Estimates for ideal, clean interfaces

crystal	functional	remark	W_sep [J/m^2]
P63/mmc Ti2AlN(10-10) on P63/mmc Mo2GaC(10-10)	surrogate r2SCAN+rVV10	-	4.21
tetragonal V3B2(100) on orthorhombic RuAs2(001)	surrogate r2SCAN+rVV10	this method failed a lab check: work of separation	4.41